Read every value below as a machine-learned estimate of what the stated method would give, not as a calculation or measurement. Some random noise has been added.

Method: ML-hybrid DFT (HSE06); property: complex binding energy (neutral pair from neutral constituents, energy released on pairing); structure: a defect pair of a substitutional P impurity at the O site and a substitutional N impurity at the O site (P_{O}–N_{O}) in rhombohedral LaAlO₃ (R3̄c, rhombohedral); value: 1.4 eV.
For As on S's site next to interstitial Co in 2H-WS2 (P63/mmc), ML-hybrid DFT (HSE06) gives the binding energy (positive if they attract) (between neutral defects) as about 1.3 eV.
Entry for a Ga atom occupying a Si lattice site neighboring a Zr interstitial in zircon (ZrSiO₄): ML-hybrid DFT (HSE06) binding energy (positive if they attract) (between neutral defects) = 6.8 eV.
In ML-DFT (r2SCAN), the interface segregation energy (referenced to the dopant inside the semiconductor, negative if the best interface site attracts it) associated with the Hf_i defect at the SiGe (100) face beneath a layer of ZrGe₂ (remark: an idealized interface) is -2.4 eV.
For the relaxed work of adhesion for Pd (111) deposited over aluminum at 3/4 monolayer coverage on VB (111) (remark: this method has passed no lab check, and failed one on pairs that react), the ML-r²SCAN+rVV10 value is 3.0 J/m².
Entry for Mg on Ge's site next to interstitial S in diamond-cubic Ge (Fd-3m): ML-hybrid DFT (HSE06) complex binding energy (positive if bound) for neutral defects = 1.4 eV.
With the ML-hybrid DFT (HSE06) functional, the binding energy of the complex for neutral pair from neutral constituents (positive = bound) for a Be_Si-Liᵢ pair in diamond cubic elemental silicon (Fd-3m, cubic) works out to 1.8 eV.
Property: pairing energy for neutral pair from neutral constituents (energy cost of separating the pair); system: a C-for-As substitution neighboring a Cd-for-Ga substitution (CAs–CdGa) in cubic GaAs; ML-hybrid DFT (HSE06) value: about 0.3 eV.
For the complex binding energy (neutral defects, positive means attraction) of a vacancy of O next to interstitial vanadium in ZrSiO4 (I41/amd), ML-hybrid DFT (HSE06) yields 2.9 eV.
At the ML-hybrid DFT (HSE06) level, the binding energy of the complex for neutral defects (isolated defects minus complex) for a vacancy of Ge next to Cd on Ge's site in zinc-blende SiGe (F-43m, an ordered alloy) is 2.4 eV.
With exchange and correlation described by ML-hybrid DFT (HSE06), the complex binding energy (energy released on pairing) for neutral pair from neutral constituents for the complex formed by an Au substitutional on Ga and a Ba substitutional on Ga in zinc-blende GaAs is 1.2 eV.
[ML-DFT (r2SCAN)] The interfacial segregation energy (energy at the preferred interface site, taking the semiconductor interior as zero) for Co on Si (100) with the lithium interstitial at the interface (remark: an idealized interface) is -0.88 eV.
The short answer is that the ML-DFT (r2SCAN) best-site segregation energy (interface minus semiconductor interior) for the Se_Si substitutional defect at the interface of Si (111) with an overlayer of IrGe (remark: an idealized interface) is -1.1 eV.
The table lists the ML-hybrid DFT (HSE06) binding energy (positive if they attract) (between neutral defects) for a Mg_{Si}-Fe_{i} pair in Si-I as 1.7 eV.
Method: ML-hybrid DFT (HSE06); property: trap binding energy (last interstitial only, all species neutral, positive if trapped); structure: a vacant site bordered by four Zn in substitutional positions in diamond cubic Si (Fd-3m) with ruthenium at an interstitial site attached; value: about 2.4 eV.
